According to ML-DFT (r2SCAN), tetragonal InN6Nb3 [P4/mmm] has an estimated band gap of 0.00 eV.
According to ML-r²SCAN+rVV10, monoclinic In2Te8Zn5 [P2] (temperature: 300) has a mean lattice thermal conductivity with one isotope of each element at 300 K by the Boltzmann equation in r2SCAN of 4.8 W/(m K).
According to ML-DFT (r2SCAN), rhombohedral O9Yb4Zn3 [R3] has a formation energy of -2.70 eV/atom.
According to an ML model of a dielectric-dependent hybrid + spin-orbit coupling, the β-Al1.5In0.25Ga0.25O3/β-Al1.25In0.5Ga0.25O3 heterojunction, (010) orientation, at the in-plane lattice constant of β-Al0.25Ga1.75O3 (remark: this method failed a lab check) has an electron barrier from the first layer into the second of -0.61 eV.
According to ML-DFT (r2SCAN), rhombohedral N5Ta2Ti2Tl [R-3m] has a shear modulus of 84 GPa.
According to ML-r²SCAN+rVV10, I4/mmm In(110) on Fm-3m Au(100), fit 3 (remark: this method failed a lab check) has a work of separation of 2.01 J/m².
According to ML-hybrid DFT (HSE06), monoclinic La5Sb6Y [C2/m] has an estimated band gap of 0.00 eV.
According to ML-DFT (r2SCAN), ZrGaAl [Pnma] has a plasma frequency of 2.41 eV.
According to ML-hybrid DFT (HSE06), monoclinic Ba2CuO10Ta3 [P2] has an estimated band gap of 2.27 eV.
According to ML-r²SCAN+U, rhombohedral O6PbSr4 [R-3c] has a hole mass of 3.7 m_e.
According to ML-DFT (r2SCAN), a (11-1)-oriented monoclinic CdLiNaO2 surface [C2] has an ionization energy of 4.22 eV.
At the ML-hybrid DFT (HSE06) level, monoclinic Ba2CeNpO6 [P21/c] shows an estimated band gap of 2.76 eV.